ML estimates (not calculations).

ML-r2SCAN meta-GGA gives Li3Mn6Cu3P4S16 in Cm a largest effective e31 of a substrate-clamped film of 0.191 C/m2.
ML-r2SCAN+rVV10 and r2SCAN predicts that La3Y9P16 in Cc has a largest effective e31 of a substrate-clamped film of 0.248 C/m2.
ML-r2SCAN meta-GGA gives TmTaO4 in Pnc2 a largest effective e31 of a substrate-clamped film of 1.47 C/m2.
ML-r2SCAN+rVV10 and r2SCAN predicts that ordered Zn0.6Hg0.4Te0.5Se0.2S0.3 in P3m1 has a largest effective e31 of a substrate-clamped film of 0.183 C/m2.
ML-r2SCAN meta-GGA gives CrBa4CuO4(GeO3)2 in I-42m a largest effective e31 of a substrate-clamped film of 0.50 C/m2.
ML-r2SCAN+U and HSE06 predicts that Sc3CrO6 in Pc has a largest effective e31 of a substrate-clamped film of 0.52 C/m2.
ML-r2SCAN+rVV10 and r2SCAN gives ZnInAlS3Se in P1 a largest effective e31 of a substrate-clamped film of 0.276 C/m2.
ML-r2SCAN and HSE06 predicts that La3NiInSe7 in P63 has a largest effective e31 of a substrate-clamped film of 0.64 C/m2.
ML-r2SCAN+rVV10 and r2SCAN predicts that CuMg2BS4 in I-4 has a largest effective e31 of a substrate-clamped film of 0.38 C/m2.
ML-r2SCAN meta-GGA gives SrRaH4 in Cmc2_1 a largest effective e31 of a substrate-clamped film of 0.56 C/m2.
ML-r2SCAN meta-GGA gives WO2(SO3) in Cc a largest effective e31 of a substrate-clamped film of 1.20 C/m2.
ML-r2SCAN+U and HSE06 predicts that HoCrO4 in I4122 has a largest effective e31 of a substrate-clamped film of 0.160 C/m2.
ML-r2SCAN+rVV10 and r2SCAN predicts that CdZn2Se3 in Cc has a largest effective e31 of a substrate-clamped film of 0.098 C/m2.
ML-r2SCAN meta-GGA gives AlTaO4 in Pnc2 a largest effective e31 of a substrate-clamped film of 1.86 C/m2.
ML-r2SCAN meta-GGA predicts that AgCuCdSiSe4 in I-4 has a largest effective e31 of a substrate-clamped film of 0.254 C/m2.
ML-r2SCAN meta-GGA predicts that MgTa2O6 in Pmn2_1 has a largest effective e31 of a substrate-clamped film of 4.5 C/m2.
ML-r2SCAN+rVV10 and r2SCAN gives Ca16Mg7TiBi16 in P1 a largest effective e31 of a substrate-clamped film of 0.274 C/m2.
ML-r2SCAN+rVV10 and r2SCAN gives Ga6GeAs4Se5 in C2 a largest effective e31 of a substrate-clamped film of 0.217 C/m2.
ML-r2SCAN+rVV10 and r2SCAN gives ordered AgGe0.5Si0.5S2 in Pmn2_1 a largest effective e31 of a substrate-clamped film of 0.68 C/m2.
ML-r2SCAN+rVV10 and r2SCAN gives Ga2S3 in P61 a largest effective e31 of a substrate-clamped film of 0.114 C/m2.
ML-r2SCAN meta-GGA predicts that Sr2MgZnSn4O12 in Pna21 has a largest effective e31 of a substrate-clamped film of 0.39 C/m2.
ML-r2SCAN meta-GGA predicts that Li3TaO4 in Pmn2_1 has a largest effective e31 of a substrate-clamped film of 1.11 C/m2.
ML-r2SCAN+U predicts that La4V4Te3SeO24 in P312 has a largest effective e31 of a substrate-clamped film of 0.64 C/m2.
ML-r2SCAN+U and HSE06 gives YCrMoO6 in Pna2_1 a largest effective e31 of a substrate-clamped film of 0.62 C/m2.